Estimated by a model fitted to DFT

{"formula": "cubic ScPt(110)/CsCl-type SmRh(110) interface", "xc": "ML-r2SCAN+rVV10", "work of separation [J/m²]": 2.5}
{"formula": "Pmmn Cu3Sn(100) on Pm-3m MgAg(111)", "xc": "ML-r2SCAN+rVV10", "work of separation [J/m²]": 1.8}
{"formula": "P63/mmc CuS(0001) on P63/mmc Nb2GaC(0001)", "xc": "ML-r2SCAN+rVV10", "work of separation [J/m²]": 4.1}
{"formula": "Fm-3m NbC(100) on Pbca ZnSb(010)", "xc": "ML-r2SCAN+rVV10", "remark": "this method failed a lab check: work of separation", "work of separation [J/m²]": 1}
{"formula": "Pnma CoB(110) on Pm-3m ThRh3(100)", "xc": "ML-r2SCAN+rVV10", "work of separation [J/m²]": 4.8}
{"formula": "face-centered cubic Ni(100)/sillenite Bi12GeO20(110) interface", "xc": "ML-r2SCAN+rVV10", "remark": "this method failed a lab check: work of separation", "work of separation [J/m²]": 1.4}
{"formula": "orthorhombic Cu3Sn(001)/cubic NbN(100) interface", "xc": "ML-r2SCAN+rVV10", "work of separation [J/m²]": 1.3}
{"formula": "orthorhombic Nb3B4(001)/orthorhombic MgB4(101) interface", "xc": "ML-r2SCAN+rVV10", "remark": "this method failed a lab check: work of separation", "work of separation [J/m²]": 3.1}
{"formula": "P63/mmc Tc(0001) on I-42m V3S(110)", "xc": "ML-r2SCAN+rVV10", "work of separation [J/m²]": 4.2}
{"formula": "cubic LaRu2(110)/tetragonal AlGaAs2(112) [zincblende (110)] interface", "xc": "ML-r2SCAN+rVV10", "remark": "this method failed a lab check: work of separation", "work of separation [J/m²]": 2.3}
{"formula": "trigonal ZrTe2(0001)/fcc Au(110) interface", "xc": "ML-r2SCAN+rVV10", "work of separation [J/m²]": 0.9}
{"formula": "tetragonal Mn2Au(001)/orthorhombic La3TaO7(100) interface", "xc": "ML-r2SCAN+rVV10", "remark": "this method failed a lab check: work of separation", "work of separation [J/m²]": 1.3}
{"formula": "β-Ta2N(10-10)/cubic Mo3Si(110) interface", "xc": "ML-r2SCAN+rVV10", "work of separation [J/m²]": 5.1}
{"formula": "Pm-3m MgAg(110) on Pnma ZrPtGe(100)", "xc": "ML-r2SCAN+rVV10", "work of separation [J/m²]": 2.4}
{"formula": "cubic LaH2(111)/orthorhombic TlI(010) interface", "xc": "ML-r2SCAN+rVV10", "remark": "this method failed a lab check: work of separation", "work of separation [J/m²]": 0.6}
{"formula": "fluorite-type PtIn2(111)/monoclinic Pd7Se2(001) interface", "xc": "ML-r2SCAN+rVV10", "work of separation [J/m²]": 2.3}
{"formula": "β′-TaRu(101)/hexagonal Mo2GaC(10-12) interface", "xc": "ML-r2SCAN+rVV10", "work of separation [J/m²]": 4.5}
{"formula": "hexagonal ZrNi3(0001)/cubic Li2S(111) interface", "xc": "ML-r2SCAN+rVV10", "remark": "this method failed a lab check: work of separation", "work of separation [J/m²]": 0.9}
{"formula": "Pm-3m NdHg(110) on Fm-3m Al(100)", "xc": "ML-r2SCAN+rVV10", "work of separation [J/m²]": 2}
{"formula": "Os(0001) on LaB6(111) (calcium hexaboride structure)", "xc": "ML-r2SCAN+rVV10", "remark": "this method has passed no lab check, and failed one on pairs that react", "work of separation [J/m²]": 3.2}
{"formula": "orthorhombic Y4C5(100)/cubic GaSb(110) interface", "xc": "ML-r2SCAN+rVV10", "remark": "this method failed a lab check: work of separation", "work of separation [J/m²]": 1.1}
{"formula": "orthorhombic Cu2SnTe3(121)/hexagonal Re(0001) interface", "xc": "ML-r2SCAN+rVV10", "work of separation [J/m²]": 2.2}
{"formula": "cubic HfC(100)/tetragonal Co2B(101) interface", "xc": "ML-r2SCAN+rVV10", "work of separation [J/m²]": 3.5}
{"formula": "cubic FeCo(110)/enargite-type Cu3PSe4(110) interface", "xc": "ML-r2SCAN+rVV10", "remark": "this method failed a lab check: work of separation", "work of separation [J/m²]": 2}